crystal  space group  case  theory  remark  result
Zn13Al3  Amm2  -  ML-DFT (PBEsol)  -  predicted band-gap energy 0.00 eV
amorphous HfO2 with a CoZn overlayer  -  -  ML-r2SCAN meta-GGA  a learned potential made the glass; this method failed a lab check  eWF 3.77 eV
Ca2RuP4  Pbca  -  ML-r2SCAN meta-GGA  without LO-TO splitting  highest phonon wavenumber at q = 0 (without LO–TO splitting) 463 cm^-1
Y2TiO5  C2/c  interstitial Na  an ML model of the study of a defect (r²SCAN, against HSE06's band edges)  further charges may be stable  defect formation energy at mid-gap under the most favorable growth conditions -0.27 eV
Si0.84375Ge0.0625Sn0.09375/Ge heterojunction (substrate: Si0.96Ge0.04(110))  -  -  ML-HSE06 + spin-orbit coupling  this method failed a lab check  valence band offset (Si0.84375Ge0.0625Sn0.09375 relative to Ge) -0.61 eV
MgN2F3  C2/m  -  ML-r²SCAN+rVV10  -  hole effective mass m_p* 10.6 m0
In0.1875Al0.8125As0.75P0.25/In0.6875Ga0.3125As0.0625P0.9375 heterojunction (substrate: GaAs(001))  -  -  ML-HSE06 + spin-orbit coupling  this method failed a lab check  valence band offset (In0.1875Al0.8125As0.75P0.25 relative to In0.6875Ga0.3125As0.0625P0.9375) -0.14 eV
Rh9ZnSb2(110) surface  P4/mmm  -  ML-DFT (PBEsol)  -  work function φ 4.62 eV
AuGe(001) surface  P21/c  -  ML-r2SCAN meta-GGA  -  surface formation energy 0.63 J/m2
non-crystalline AlSiTiPOx (Al:Si:Ti:P = 39:28:28:5)  -  -  ML-r²SCAN+rVV10  a learned potential made the glass  tensile modulus 96 GPa
GaP(110)/Ni3B interface  -  -  ML-r²SCAN with HSE06 band edges  this method failed a lab check  electron barrier height 1.22 eV
PbCu15Si8O32  P1  (121) surface  ML-r2SCAN meta-GGA  -  surface formation energy 0.81 J/m2
Bi2S2Se  R-3m  -  ML-r²SCAN+rVV10  -  average linear thermal expansion coefficient at room temperature 14.3 ppm/K
non-crystalline Ge–P–Se (10 at.% Ge, 9 at.% P and 81 at.% Se)  -  -  ML-r²SCAN+rVV10  a learned potential made the glass  ΔE_form -0.02 eV atom⁻¹
Rb3O4(010) surface  P21/c  -  ML-r2SCAN meta-GGA  -  work function φ 2.98 eV
Bi  R-3m  dilute Sb impurity  ML-r²SCAN+rVV10  -  solution energy E_sol (elemental solute reference) 0.09 eV